Values estimated by a neural network for real and hypothetical materials (not calculations):

TaHfN in P4/nmm
functional: ML-r²SCAN
predicted band gap: 0.00 eV

Hf5Ag3P in P63/mcm
functional: ML-r²SCAN
bulk modulus: 131 GPa

Ga4CoTiSi in P4/mmm
functional: ML-r²SCAN
bulk modulus: 124 GPa

Fe impurity in Ta at T = 850 K
functional: ML-r²SCAN
free energy of segregation to grain boundaries: -0.92 eV

Nb in Im-3m, dilute O solute
functional: ML-r²SCAN
heat of solution from its element: -2.83 eV

La2O2Se in P-3m1, Br on Se's site, in the growth that favours it most
functional: ML-r2SCAN with HSE06 band edges
remark: further charges may be stable
formation energy with Fermi level in mid gap: -1.05 eV

Zn3CuTi12 in P4/mmm
functional: ML-r²SCAN
formation energy: -0.08 eV per atom

Ga(010) on Ta2C(01−12) (anti-CdI2 structure)
functional: ML-r2SCAN+rVV10
remark: this method failed a lab check
work of separation: 3.12 J/m²

C9H6N3Te7Mg in P-1
functional: ML-r2SCAN+rVV10
formation energy: -0.01 eV per atom

rhombohedral KPrO2(10-14) on top of tetragonal La2O2Te(103)
functional: ML-r2SCAN+rVV10
remark: this method failed a lab check
work of separation: 0.84 J/m²

a-Al34Hf5.5O57.5N3
functional: ML-r²SCAN
remark: a learned potential made the glass
static dielectric constant: 10.2

PtIrHfScSb2 in P3m1
functional: ML-HSE
predicted band gap: 1.20 eV

film of crystalline W3Be on amorphous HfO2
functional: ML-r²SCAN
remark: a learned potential made the glass
unrelaxed work of separation: 2.99 J/m²

BaAl2F8 in C2
functional: ML-r2SCAN+rVV10
predicted band gap: 7.71 eV

fcc aluminum, dilute solid solution of strontium
functional: ML-r²SCAN
heat of solution from its element: 1.71 eV

a-Si-Sr-Al-O (cation ratio Si:Sr:Al = 40:30:30)
functional: ML-HSE
remark: a learned potential made the glass
predicted gap with tail states: 5.36 eV

amorphous Zr0.9Hf0.1O2 in contact with 4H-SiC
functional: ML-r2SCAN with hybrid band edges
remark: a learned potential made the glass; this method failed a lab check
electron barrier: 0.34 eV

WMnCu6Se8 in P-42m
functional: ML-r²SCAN
bulk modulus: 34.2 GPa

In0.0625Al0.125Ga0.8125As/GaAs on In0.8125Al0.1875As(001)
functional: ML-HSE06+SOC
remark: this method failed a lab check
hole barrier from the first layer into the second: -0.08 eV

TaTi3La3Ba2O15 in P3c1
functional: ML-r²SCAN
electron effective mass: 2.9 electron masses

TiTa2Sc2Te2O14 in P1
functional: ML-r²SCAN
static dielectric constant: 31.1

MgCoGaO4 in P4122
functional: ML-r2SCAN+U
electron effective mass: 1.54 electron masses

LaSe on AlGaAs2(001)
functional: ML-r2SCAN with HSE06 band edges
remark: this method failed a lab check
electron barrier: 1.08 eV

cubic TiRu(100) on top of cubic AlAs(110)
functional: ML-r2SCAN+rVV10
remark: this method failed a lab check
work of separation: 3.02 J/m²